Properties predicted by machine learning (not first-principles results)

According to ML-r2SCAN+rVV10, amorphous Sr17S48Te35 (remark: a learned potential made the glass) has a mass density (ρ) of 4.4 g/cm3.
According to ML-DFT (r2SCAN), the (112̄0) surface of FrSr₂IO₆ (P6̄m2, hexagonal) (from the bulk band edges) has a valence band maximum below the vacuum level of 4.8 eV.
At the ML-RPBE level, the (010) surface of Li2Ga (Cmcm) shows an E_ads(H) from RPBE of -0.1 eV.
According to ML-DFT (r2SCAN), the (100) surface of Ca₂SeO₅ (C2, monoclinic) (from the bulk band edges) has a valence band maximum below the vacuum level of 6.0 eV.
According to ML-r2SCAN+U on a learned potential's paths, oxygen diffusion via vacancies in SrCa₄O₈ (R3̄m, rhombohedral) (ion charge: -2, path: the easiest) has a migration barrier Em of 1.1 eV.
According to ML-r2SCAN+rVV10 with HSE06 band edges, the orthorhombic Sb₂Se₃(101)/trigonal Te(101̄0) heterojunction has an Ev(Sb₂Se₃) - Ev(Te) of -1.0 eV.
According to ML-r2SCAN with HSE06 band edges, an actinium vacancy in AcRhS (P2₁3, cubic) (remark: further charges may be stable) has a (1+/0) level relative to the valence band maximum of 0.3 eV.
At the ML-DFT (r2SCAN) level, the (310) surface of Ge₂TiRh₅B₂ (P4/mbm, tetragonal) shows an E_vac − EF of 4.6 eV.
According to ML-DFT (r2SCAN), CaMg₂Ir (Pnma, orthorhombic) has an estimated band gap of 0.0 eV.
According to ML-r2SCAN with HSE06 band edges, the TaCo₃–AlGaSb₂(110) interface (remark: this method failed a lab check) has a barrier height ΦBn of 0.4 eV.
According to ML-r2SCAN+rVV10, a Pd(100) contact to 1L α-In₂Se₃ (octahedral In down) has an unrelaxed work of separation W_sep of 2.1 J/m2.
At the ML-HSE06 + spin-orbit coupling level, GaAs0.9375P0.0625/AlAs0.9375P0.0625 on GaAs(110) (remark: this method failed a lab check) shows an Ev(GaAs₀.₉₃₇₅P₀.₀₆₂₅) - Ev(AlAs₀.₉₃₇₅P₀.₀₆₂₅) of 0.6 eV.
At the ML-HSE06 + spin-orbit coupling level, Hg0.25Zn0.75S/Al0.375Ga0.625As0.9375Sb0.0625 on AlAs(001) (remark: this method failed a lab check) shows an Ec(Al₀.₃₇₅Ga₀.₆₂₅As₀.₉₃₇₅Sb₀.₀₆₂₅) - Ec(Hg₀.₂₅Zn₀.₇₅S) of 0.6 eV.
According to ML-r2SCAN with HSE06's shift, a-(SiO₂)₀.₈₄(Bi₂O₃)₀.₀₆₄(WO₃)₀.₀₉₆ (remark: a learned potential made the glass; this method failed a lab check) has an estimated Tauc gap of 4.8 eV.
According to ML-hybrid DFT (HSE06), FrSr(BH4)3 (P21212) has an estimated band gap of 7.2 eV.
At the ML-DFT (r2SCAN) level, La₁₀ZnGa₈IrRh₃ (P4/nmm, tetragonal) shows a heat of formation of -0.7 eV per atom.
At the ML-DFT (r2SCAN) level, a-Al₄₂B₂₈N₃₀ (2.856 g/cm3) (remark: a learned potential made the glass) shows a static dielectric constant of 12.
At the ML-HSE06 + spin-orbit coupling level, the interface of InAsP (87.5% P) with Al₀.₂₅Ga₀.₇₅As₀.₅Sb₀.₅ (substrate: InAs(001)) (remark: this method failed a lab check) shows an Ev(InAs₀.₁₂₅P₀.₈₇₅) - Ev(Al₀.₂₅Ga₀.₇₅As₀.₅Sb₀.₅) of -0.6 eV.
At the ML-DFT (r2SCAN) level, largely disordered Ni3Hf on amorphous ZrO2 (remark: a learned potential made the glass) shows an unrelaxed work of separation of 3.8 J/m2.
According to ML-PBEsol + spin-orbit coupling, V₂RhPt₉ (P3̄m1, trigonal) has a room-temperature resistivity of 39 μΩ-cm.
At the ML-r2SCAN+rVV10 level, a-(Ta₂O₅)₀.₆₀₄(La₂O₃)₀.₁₉₈(SiO₂)₀.₁₉₈ (remark: a learned potential made the glass) shows a mass density (ρ) of 6.9 g/cm3.
According to ML-DFT (r2SCAN), Li₆Y₇Au₃O₁₂ (Cm, monoclinic) (for T = 300 K) has an isotopically pure lattice thermal conductivity of 3 W/(m K).
According to ML-r2SCAN+rVV10, MnMgPt₂ (P4̄2₁m, tetragonal) has an estimated band gap of 0.0 eV.
According to ML-DFT (PBEsol), Ta4CN3 (P63/mmc) has a room-temperature resistivity of 23 μΩ-cm.